ML estimates for real and hypothetical materials

Formula & Symmetry & Functional & Result \\
\hline
Ca2SiGeSe6 & Cm & ML-r²SCAN+rVV10 & ⟨ω$_{ph}$⟩ 168 cm^-1 \\
spodiosite-type Ca$_{2}$CrO$_{4}$Cl & - & ML-r²SCAN+U & T$_{ord}$ (mean field) 8.6 K \\
K$_{2}$TcBr$_{2}$Cl$_{4}$ & Cc, No. 9 & ML-r²SCAN+rVV10 shifted to the HSE06 gap & direct absorption edge (α = 10 μm⁻¹) 3.18 eV \\
Rh(110) deposited on Sr$_{2}$ZnN$_{2}$(001) & - & ML-r²SCAN+rVV10 & potential step due to the interface dipole 3.35 eV \\
Nb$_{6}$RuPt & Pmma, No. 51 & ML-r2SCAN meta-GGA & imaginary part of the interband dielectric function at 1.5 eV 50.2 \\
V$_{3}$Al$_{8}$ & C2/m, No. 12 & ML-r2SCAN meta-GGA & reflectance at 633 nm 52.6 % \\
ErLa$_{3}$ & Pm$\bar{3}$m, No. 221 & ML-r2SCAN meta-GGA & vibrational zero-point energy 13.2 meV/atom \\
CdNa2SiSeS3 & Cm & ML-r2SCAN meta-GGA & atomisation energy per atom 3.43 eV atom⁻¹ \\
MnAuNbS$_{4}$ & P4/nmm, No. 129 & ML-r²SCAN+rVV10 & single-crystal elastic constant C66 34.3 GPa \\
LaAu$_{3}$Sc$_{4}$O$_{12}$ & Im$\bar{3}$, No. 204 & ML-r2SCAN meta-GGA & dimensionless Fröhlich hole–phonon coupling constant 2.59 \\
K$_{3}$InB$_{2}$S$_{6}$ & I$\bar{4}$2d, No. 122 & ML-r2SCAN meta-GGA & phonon free energy F$_{ph}$(1000 K) -348 meV/atom \\
PdSeO & C2/m, No. 12 & ML-r2SCAN meta-GGA & density of states at the Fermi level 0.180 per eV per atom \\